{"formula": "LaCaSe3", "sg": "P2_1/c", "xc": "ML-r2SCAN + SOC", "E_g (r2SCAN+SOC) [eV]": 1.02}